Estimated by a model fitted to DFT

estimated r2SCAN+rVV10 run on P6/mmm HfB2(0001) on R-3m Bi(01-12) finished: work of separation = 2.88 J/m^2
estimated r2SCAN+rVV10 run on C2/m NiPS3(001) on Fd-3m ZnGa2O4(111) finished: work of separation = 0.79 J/m^2
estimated r2SCAN+rVV10 run on orthorhombic ZrGe2(010)/tetragonal TiAl3(001) finished: work of separation = 4.12 J/m^2
estimated r2SCAN+rVV10 run on Fe(110) on RuB2(210) (ruthenium diboride structure) (remark: this method has passed no lab check, and failed one on pairs that react) finished: work of separation = 3.85 J/m^2
estimated r2SCAN+rVV10 run on A15 Nb3Au(110)/cubic LaNi2(110) finished: work of separation = 4.24 J/m^2
estimated r2SCAN+rVV10 run on hexagonal Be(0001)/L12 ScRh3(100) finished: work of separation = 4.95 J/m^2
estimated r2SCAN+rVV10 run on R-3c LaCuO3(11-20) on Fd-3m YIr2(100) finished: work of separation = 3.3 J/m^2
estimated r2SCAN+rVV10 run on tetragonal Th2N2Te(101)/trigonal Sm2O2S(0001) finished: work of separation = 1.08 J/m^2
estimated r2SCAN+rVV10 run on P4/mmm MnGa(001) on F-43m ZnS(110) (remark: this method failed a lab check: work of separation) finished: work of separation = 1.67 J/m^2
estimated r2SCAN+rVV10 run on cubic FeNi3(100)/hexagonal PdTe(10-10) finished: work of separation = 2.33 J/m^2
estimated r2SCAN+rVV10 run on TiN(001) on Si-terminated RuSi(111) (caesium chloride structure) (remark: this method has passed no lab check, and failed one on pairs that react) finished: work of separation = 1.79 J/m^2
estimated r2SCAN+rVV10 run on PbFCl-type NdSF(001)/tetragonal Cu2CdSiTe4(001) finished: work of separation = 0.44 J/m^2